Q: What does ML-r2SCAN+rVV10 give for C$_{5}$H$_{11}$ClN$_{2}$OS in P$\bar{1}$?
A: The E$_{f}$ is -0.30 eV atom⁻¹.

Q: What does ML-r2SCAN meta-GGA give for NiYC in P4$_{2}$/mmc?
A: The bulk modulus is 140 GPa.

Task: estimate the ML-r2SCAN meta-GGA result for a (100)-oriented surface of IrNiFe$_{6}$ in Cmmm.
Answer: work function φ 4.79 eV

Task: estimate the ML-r2SCAN with HSE06's shift result for non-crystalline Nb$_{0.71}$Hf$_{0.29}$O$_{2.35}$ (remark: a learned potential made the glass; this method failed a lab check).
Answer: predicted E$_{g}$ (Tauc) 4.24 eV

Task: estimate the ML-DD-RSH-CAM result for Ti-site Ta in Ti$_{3}$Ca$_{2}$O$_{8}$ in C2/m (remark: further charges may be stable).
Answer: transition level ε(+1/0) measured from the VBM 4.71 eV

Q: What does ML-HSE06 hybrid DFT give for Co6CuIrPt12 in R3m?
A: The predicted band gap is 0.00 eV.

Q: What does ML-r2SCAN with hybrid band edges give for amorphous Pr0.8Al0.2O1.5 on 4H-SiC (remark: a learned potential made the glass; this method failed a lab check; 4f levels left out)?
A: The ΔE$_{c}$ (Pr$_{0.8}$Al$_{0.2}$O$_{1.5}$ relative to 4H-SiC) is 0.31 eV.

Task: estimate the ML-r2SCAN meta-GGA result for Cs2Zn3CdF12 in R-3m.
Answer: predicted band gap 0.00 eV